Mg on B's site in Ag2AlBSe4 [I-4] was studied in ML-r2SCAN with HSE06 band edges (remark: further charges may be stable), where its (0/-1) level relative to the valence band maximum equals 0.14 eV.
Within ML-r2SCAN with HSE06 band edges, Sc substituting for Sb in InAl₂Sb₃ [Cc, no. 9] (remark: further charges may be stable) is found to have a (0/-1) level relative to the valence band maximum of 0.43 eV.